Machine-learning estimates, not calculations

[ML-estimated r2SCAN+rVV10] Fm-3m Co(100) on I-4 ZnGa2Se4(001) (remark: this method failed a lab check: work of separation): work of separation W_sep = 2.1 J m⁻²
[ML-estimated r2SCAN+rVV10] BaTiO3(110) [P4mm] on a Ca3VN3(001) [Cmcm] substrate: work of separation W_sep = 1.8 J m⁻²
[ML-estimated r2SCAN+rVV10] K(110) on a CrB-type YSi(010) substrate (remark: this method has passed no lab check, and failed one on pairs that react): work of separation W_sep = 0.6 J m⁻²
[ML-estimated r2SCAN+rVV10] Imm2 Cu2GeTe3(010) on I-42d SiO2(110) (remark: this method failed a lab check: work of separation): work of separation W_sep = 0.5 J m⁻²
[ML-estimated r2SCAN+rVV10] Ba2Nb5O9(001) [P4/mmm] on an YGa2(0001) [P6/mmm] substrate: work of separation W_sep = 2.2 J m⁻²
[ML-estimated r2SCAN+rVV10] P63/mmc Ti2GaN(0001) on P42/mnm MgH2(101) (remark: this method failed a lab check: work of separation): work of separation W_sep = 2.8 J m⁻²
[ML-estimated r2SCAN+rVV10] HfGeTe4(010) [Cmc21] on a ZrMo2O8(001) [C2/c] substrate: work of separation W_sep = 0.3 J m⁻²
[ML-estimated r2SCAN+rVV10] Rh(001) on a N-terminated TaN(10−12) (tungsten carbide type) substrate (remark: this method has passed no lab check, and failed one on pairs that react): work of separation W_sep = 3 J m⁻²
[ML-estimated r2SCAN+rVV10] R-3c LaCuO3(11-20) on Pnma NaMgF3(010) (remark: this method failed a lab check: work of separation): work of separation W_sep = 0.8 J m⁻²
[ML-estimated r2SCAN+rVV10] LaRu2(111) [Fd-3m] on a FePt(101) [P4/mmm] substrate: work of separation W_sep = 3 J m⁻²
[ML-estimated r2SCAN+rVV10] Ti3SiC2(0001) [P63/mmc] on a RuTe2(111) [Pa-3] substrate (remark: this method failed a lab check: work of separation): work of separation W_sep = 3.4 J m⁻²
[ML-estimated r2SCAN+rVV10] TiRu(110) [Pm-3m] on an AuBr(001) [P42/ncm] substrate (remark: this method failed a lab check: work of separation): work of separation W_sep = 1.7 J m⁻²
[ML-estimated r2SCAN+rVV10] BaTiO3(100) [Amm2] on a FeAs2(101) [Pnnm] substrate: work of separation W_sep = 0.8 J m⁻²
[ML-estimated r2SCAN+rVV10] YSe(100) [Fm-3m] on a Ba2MgWO6(100) [Fm-3m] substrate (remark: this method failed a lab check: work of separation): work of separation W_sep = 2.3 J m⁻²
[ML-estimated r2SCAN+rVV10] GaN(11-20) [P63mc] on a CeO2(111) [Fm-3m] substrate: work of separation W_sep = 1 J m⁻²
[ML-estimated r2SCAN+rVV10] MnIr(112) [P4/mmm] on an YScO3(110) [Pnma] substrate (remark: this method failed a lab check: work of separation): work of separation W_sep = 1.7 J m⁻²